Estimated by a model fitted to DFT

surrogate HSE06 gives the Br_O-N_O pair in rutile GeO2 a neutral-state association energy of 2.17 eV.
ML-HSE06 predicts that a nearest-neighbor pair of interstitial Fe and a S_C substitution in 4H-SiC (remark: shallow levels aren't counted) has a transition level for +1/0 relative to the VBM of 2.56 eV.
ML-predicted HSE06 predicts that a complex of a Ba_B substitution and germanium in place of one boron atom in zinc-blende BAs (remark: shallow levels aren't counted) has a +2/+1 level relative to the VBM of 0.29 eV.
ML-HSE06 gives a nearest-neighbor pair of strontium substituting for silicon and magnesium at a silicon site in β-Si3N4 [P63/m] a binding energy evaluated at the conduction band's bottom of -1.81 eV.